Estimates for ideal, clean interfaces

orthorhombic Ca₃SiO(110) on a hexagonal BaTiSi₃O₉(0001) substrate
functional: ML-r²SCAN+rVV10
separation work: 1.7 J/m2

Mg(0001)/LiCl(110)
functional: ML-r²SCAN+rVV10
remark: this method failed a lab check: a work of adhesion's change between two substrates
ideal work of separation (W_sep): 0.3 J/m2

cubic SrTl(111) on a rhombohedral Ni₃S₂(101̄1) substrate
functional: ML-r²SCAN+rVV10
separation work: 1.5 J/m2

tetragonal Cu₂ZnSiTe₄(001) on an orthorhombic Sr₃As₄(110) substrate
functional: ML-r²SCAN+rVV10
separation work: 0.8 J/m2